Sr3Ge2P4 (space group P21/c) | ML-DFT-r2SCAN | strongest infrared line 290 cm-1
Mg3Sn4F16 (space group I-4) | ML-r2SCAN and HSE06 | strongest infrared line 413 cm-1
CaGa₂S₄ (calcium thiogallate) (space group No. 66) | ML-r2SCAN+rVV10 and r2SCAN | strongest infrared line 282 cm-1
RbKZn₂O₃ (space group No. 136) | ML-DFT-r2SCAN | strongest infrared line 380 cm-1
YCo(CO)6 (space group P63/mmc) | ML-DFT-r2SCAN | strongest infrared line 2089 cm-1
Ba₃Co₂O₄Cl₂ (space group No. 139) | ML-r2SCAN+U and HSE06 | strongest infrared line 263 cm-1
OsP4 (space group P-1) | ML-DFT-r2SCAN | strongest infrared line 353 cm-1
NiZrF6 (space group R-3) | ML-r2SCAN+U and HSE06 | strongest infrared line 504 cm-1
RaPtH₆ (space group No. 166) | ML-DFT-r2SCAN | strongest infrared line 1886 cm-1
LaMnGeO5 (space group P-1) | ML-r2SCAN+U and HSE06 | strongest infrared line 598 cm-1
Mg₂Sb₂O₅ (space group No. 19) | ML-DFT-r2SCAN | strongest infrared line 528 cm-1
NbS₄ (space group No. 15) | ML-r2SCAN+rVV10 and PBEsol+U | strongest infrared line 331 cm-1
CaMnCoF₆ (space group No. 1) | ML-r2SCAN+U and HSE06 | strongest infrared line 379 cm-1
Ga₂Si₂Ge₃Te₆ (space group No. 1) | ML-DFT-r2SCAN | strongest infrared line 298 cm-1
In7AlAs8 (space group I4/mmm) | ML-r2SCAN+rVV10 and r2SCAN | strongest infrared line 191 cm-1
Au₂S₃ (auric sulfide) (space group No. 43) | ML-DFT-r2SCAN | strongest infrared line 363 cm-1
BeSe (beryllium selenide) (space group No. 186) | ML-DFT-r2SCAN | strongest infrared line 487 cm-1
NiP₂O₇ (space group No. 4) | ML-r2SCAN+U | strongest infrared line 997 cm-1
MgNiP₂O₇ (space group No. 1) | ML-PBEsol+U | strongest infrared line 1008 cm-1
Ra₃MoO₆ (space group No. 12) | ML-DFT-r2SCAN | strongest infrared line 423 cm-1
NaAlO₂ (sodium aluminate) (space group No. 166) | ML-DFT-r2SCAN | strongest infrared line 479 cm-1
MgNi3Os2O9 (space group R3) | ML-DFT-r2SCAN | strongest infrared line 551 cm-1
Ca2Zr3O8 (space group C2/m) | ML-DFT-r2SCAN | strongest infrared line 290 cm-1
Rb₄Al₂ZnCuF₁₄ (space group No. 74) | ML-DFT-r2SCAN | strongest infrared line 590 cm-1
Cu₂InIrTe₂Se₂ (space group No. 5) | ML-r2SCAN+rVV10 and r2SCAN | strongest infrared line 198 cm-1
MnSnMoO₇ (space group No. 2) | ML-r2SCAN+U and HSE06 | strongest infrared line 685 cm-1
Nd₅O₄(CO₃)₂Cl₃ (space group No. 12) | ML-DFT-r2SCAN | strongest infrared line 1550 cm-1
Fr₂Ge₇WI₂₀ (space group No. 12) | ML-r2SCAN+U+rVV10 and HSE06 | strongest infrared line 85 cm-1
Be6CrMoO12 (space group R-3) | ML-DFT-r2SCAN | strongest infrared line 671 cm-1
Na2CuF4 (space group P21/c) | ML-r2SCAN and HSE06 | strongest infrared line 429 cm-1
Zn(OH)₂ (zinc hydroxide) (space group No. 164) | ML-r2SCAN+U+rVV10 and HSE06 | strongest infrared line 612 cm-1